These calculated values have been blurred a little, so none is exact.

Applied to a SiH/HfNCl van der Waals heterostructure, approximate r2SCAN+rVV10 with HSE06 band edges gives the E<sub>c</sub>(SiH) - E<sub>c</sub>(HfNCl) as about 1.66 eV.
Modelling an antimonene/ZrNBr van der Waals heterostructure with approximate r2SCAN+rVV10 with HSE06 band edges, one finds that the E<sub>c</sub>(antimonene) - E<sub>c</sub>(ZrNBr) is about 0.61 eV.
Turning to a Cu<sub>2</sub>WS<sub>4</sub>/HfSe<sub>3</sub> van der Waals heterostructure, the approximate r2SCAN+rVV10 with HSE06 band edges E<sub>c</sub>(Cu<sub>2</sub>WS<sub>4</sub>) - E<sub>c</sub>(HfSe<sub>3</sub>) amounts to about 0.67 eV.
The predicted E<sub>c</sub>(GeSe) - E<sub>c</sub>(PbI<sub>2</sub>) for GeSe on PbI2, using approximate r2SCAN+rVV10 with HSE06 band edges, is about 0.9 eV.
For a PbI<sub>2</sub>/SnS van der Waals heterostructure, the approximate r2SCAN+rVV10 with HSE06 band edges E<sub>c</sub>(PbI<sub>2</sub>) - E<sub>c</sub>(SnS) is about -1.6 eV.
Entry for LaOBr on YOBr: approximate r2SCAN+rVV10 with HSE06 band edges E<sub>c</sub>(LaOBr) - E<sub>c</sub>(YOBr) = about 0.11 eV.
Density functional theory with approximate r2SCAN+rVV10 with HSE06 band edges puts the E<sub>c</sub>(Mo<sub>0.5</sub>W<sub>0.5</sub>Te<sub>2</sub>) - E<sub>c</sub>(PtTe<sub>2</sub>) for a Mo<sub>0.5</sub>W<sub>0.5</sub>Te<sub>2</sub>/PtTe<sub>2</sub> van der Waals heterostructure at -0.07 eV.
Density functional theory with approximate r2SCAN+rVV10 with HSE06 band edges puts the E<sub>c</sub>(CdI<sub>2</sub>) - E<sub>c</sub>(BiI<sub>3</sub>) for a CdI<sub>2</sub>/BiI<sub>3</sub> van der Waals heterostructure at about 0.59 eV.
If you need the E<sub>c</sub>(Mo<sub>0.5</sub>W<sub>0.5</sub>S<sub>2</sub>) - E<sub>c</sub>(WS<sub>2</sub>) for a Mo<sub>0.5</sub>W<sub>0.5</sub>S<sub>2</sub>/WS<sub>2</sub> van der Waals heterostructure, approximate r2SCAN+rVV10 with HSE06 band edges gives -0.5 eV.
Result for GeI2 on BiTeBr, approximate r2SCAN+rVV10 with HSE06 band edges level, E<sub>c</sub>(GeI<sub>2</sub>) - E<sub>c</sub>(BiTeBr): 1.76 eV.
The E<sub>c</sub>(ZrSe<sub>2</sub>) - E<sub>c</sub>(In<sub>2</sub>Se<sub>3</sub>-oct) for a ZrSe<sub>2</sub>/In2Se3-oct van der Waals heterostructure, according to approximate r2SCAN+rVV10 with HSE06 band edges, is about 0.30 eV.
For reference, the approximate r2SCAN+rVV10 with HSE06 band edges E<sub>c</sub>(MoSi<sub>2</sub>N<sub>4</sub>) - E<sub>c</sub>(Mo<sub>0.75</sub>W<sub>0.25</sub>Te<sub>2</sub>) for a MoSi<sub>2</sub>N<sub>4</sub>/Mo<sub>0.75</sub>W<sub>0.25</sub>Te<sub>2</sub> van der Waals heterostructure is about -0.02 eV.
What does approximate r2SCAN+rVV10 with HSE06 band edges give for the E<sub>c</sub>(BiOCl) - E<sub>c</sub>(ScOBr) of a BiOCl/ScOBr van der Waals heterostructure? about -1.58 eV.
We consider a WTeSe/BiTeI van der Waals heterostructure, for which the approximate r2SCAN+rVV10 with HSE06 band edges E<sub>c</sub>(WTeSe) - E<sub>c</sub>(BiTeI) is about 0.74 eV.
